Estimated by a model fitted to DFT

Task: estimate the ML-estimated r2SCAN+rVV10 result for Im-3m Nb(111) on P63/mmc Ti2InN(0001).
Answer: work of separation 4.01 J/m²

Task: estimate the ML-estimated r2SCAN+rVV10 result for Pnma BaCu2Se2 (100) with a Cmcm SnSe (010) overlayer.
Answer: work of separation 0.69 J/m²

Task: estimate the ML-estimated r2SCAN+rVV10 result for P6/mmm ZrB2(10-11) on Fm-3m Co(110).
Answer: work of separation 3.53 J/m²

Task: estimate the ML-estimated r2SCAN+rVV10 result for I-43d Th3P4(110) on R-3 Ba2BiSbO6(11-20).
Answer: work of separation 1.94 J/m²